A fitted model's guesses (not simulated directly)

[ML-PBEsol + SOC] rhombohedral Ta₅Ni₃Ge₄ (space group R3m): electrical resistivity at 300 K = 120 uOhm cm
[ML-r²SCAN and r²SCAN+rVV10] monoclinic BiMgSe₂I (space group C2/m): ε_inf = 7.95
[ML-r²SCAN+rVV10] trigonal titanium ditelluride (0001)/cubic barium stannate (100), coincidence cell 2 (remark: this method failed a lab check): ideal work of separation (W_sep) = 0.47 J/m^2
[ML-r²SCAN+rVV10 with HSE06 band edges] P4/nmm ZrS(001) on I-42m Cu2HgSiTe4(110) (remark: this method failed a lab check): barrier height ΦBn = 0.18 eV
[ML-r²SCAN] cubic Mg₂Co₆B (space group Fm-3m), (111) slab: WF = 4.35 eV
[ML-r²SCAN] monoclinic Be₂Fe₃Mo₂Pd₃Pt₃ (space group P2₁/m): compression modulus = 205 GPa
[ML-r²SCAN+rVV10 with HSE06 band edges] CuZn(110)–potassium tantalate (110) (cubic perovskite structure) interface: barrier height ΦBn = -0.34 eV
[ML-r²SCAN] Ti6CrIr5 (space group Cmmm), (130) surface: specific surface energy = 2.43 J/m^2
[ML-r²SCAN] orthorhombic Cr₂Ni₄Ir₃Pt₂ (space group Pmmm): plasma energy = 4.44 eV
[ML-r²SCAN] tetragonal Sc₂SbO₂ (space group I4/mmm): compression modulus = 88 GPa
[ML-r²SCAN] amorphous Si55Hf36Ba9 oxynitride with 34% N (remark: a learned potential made the glass): εs = 11.4
[ML-r²SCAN] monoclinic NaTa₂Ti₂Si₂N₉ (space group C2/m): estimated electronic band gap = 0.94 eV